compound	space group	theory	electronic dielectric permittivity εel (r2SCAN meta-GGA)
AlAs2BHO9Rb	P-1, #2	ML-DFT-r2SCAN	2.68